Values estimated by a neural network for known or invented materials (not simulated directly):

ML-DFT-r2SCAN run on Pb3HgFe9Sc3Sr3 in I4/mmm, tetragonal finished: predicted VBM–CBM gap = 0.00 eV
ML-DFT-r2SCAN run on Sr4SiGe3N8 in P21, (100) surface finished: ionisation energy = 3.23 eV
ML-r2SCAN+rVV10 run on CsKSn2Br6 in P2 finished: predicted VBM–CBM gap = 1.68 eV
ML-r2SCAN+rVV10 run on Pmmn Ag3Sn(001)/Pnma YF3(010) (remark: this method failed a lab check) finished: work of separation (WoS) = 0.36 J/m^2
ML-r2SCAN+rVV10 with HSE06 band edges run on P4/mmm CoPt(100) on a P6_3mc GaN(10-10) substrate (remark: this method failed a lab check) finished: barrier height ΦBn = 1.45 eV
ML-DFT-HSE06 run on Rb2TaSe5 in C2 finished: predicted VBM–CBM gap = 1.65 eV
ML-DFT-r2SCAN run on Cu2BaSiSe4 in P3_221, trigonal finished: valence-band hole effective mass = 1.11 m_e
ML-r2SCAN with HSE06 band edges run on Cs3YP2O8 in P2_1, monoclinic, Zr at the Y position (ZrY) (remark: further charges may be stable) finished: donor level (+1/0) above Ev = 5.23 eV
ML-r2SCAN+rVV10 run on monolayer GeS on TaN(100) finished: Wad (unrelaxed) = 2.70 J/m^2
ML-DFT-HSE06 run on amorphous Sb11Si7Te40Ga42 (remark: a learned potential made the glass) finished: predicted E_gap (excl. tail states) = 1.67 eV
ML-r2SCAN+rVV10 run on Ba2CaMg4Al4Te13 in Cccm finished: E_form = -1.09 eV/atom
ML-DFT-r2SCAN run on Au2PdSn in I-4m2, (110) surface finished: surface formation energy = 0.77 J/m^2
ML-DFT-r2SCAN run on PdScB in Pmmm, orthorhombic finished: plasma energy = 4.53 eV
ML-DFT-r2SCAN run on BaAu2Zn3 in C2/m finished: bulk modulus = 61 GPa
ML-DFT-r2SCAN run on SiO2/HfO2 (amorphous, oxide dipole layer with Ti/Sm = 75/25) (remark: a learned potential made the glass; this method failed a lab check; the HfO2 is largely crystalline) finished: Vt shift = -0.159 V
ML-r2SCAN+rVV10 with HSE06 band edges run on Sn(100) on NaF(001) (rock salt structure) finished: barrier height ΦBn = 4.16 eV
ML-DFT-r2SCAN run on Co2In20Ba14O in R-3m, rhombohedral finished: shear modulus μ = 19.5 GPa
ML-DFT-r2SCAN run on BaCu2CdF8 in I422 finished: mean κ_lat at 300 K with no phonon–isotope scattering (r2SCAN phonon BTE) = 1.44 W/(m K)
ML-HSEsol run on TiGe2O6 in R3m, rhombohedral finished: E_form = -2.20 eV/atom
ML-HSE06+SOC run on junction between In0.75Ga0.25P and In0.3125Al0.1875Ga0.5As, pseudomorphic on Al0.375Ga0.625As(001) (remark: this method failed a lab check) finished: conduction band offset ΔEc (positive if lower in the first layer) = -0.01 eV
ML-r2SCAN and r2SCAN+rVV10 run on C6H4F8N2P4 in P-1, triclinic finished: static k value = 3.62
an ML model of a dielectric-dependent hybrid+SOC run on junction between β-Al0.75Ga1.25O3 and β-Al0.75In0.5Ga0.75O3, pseudomorphic on β-Ga2O3(001) (remark: this method failed a lab check) finished: conduction band offset ΔEc (positive if lower in the first layer) = -0.57 eV
ML-DFT-r2SCAN run on Ba3SbAlO3 in P1, triclinic finished: predicted VBM–CBM gap = 1.74 eV
ML-DFT-r2SCAN run on PbBe2Se2S in P-4m2, tetragonal, temperature: 300 finished: mean κ_lat at 300 K with no phonon–isotope scattering (r2SCAN phonon BTE) = 4.9 W/(m K)